Estimates, from a fitted model

What's the ML-estimated bandgap of trigonal Mg₂Al₁.₉₂Ce₀.₀₈Se₅ (#164)? It's 2.5 electron volts.
Moreover, Ca₀.₉₄Mg₀.₀₆CO₃ has an ML-estimated thermal conductivity of 1.94 W/mK.
TbFeC₂ (ML-estimated melting point: 1800 kelvins)
Chapter 3 focuses on Cs3PdI5 [Pbca], with an ML-estimated forbidden gap of 1.41 electron volts.
Note that the room-temperature ML-estimated forbidden gap of Rb₂HfIn₂S₆ is 2.85 eV.
"La3InCuS7","ML-estimated energy gap","2.17 electron-volts"
The ML-estimated static dielectric constant of HTaWO₆, for what it's worth, is 23.7.
The ML-estimated thermal conductivity of Ba₂Mn₃SiTe₂S₅ equals 0.68 W/(m K).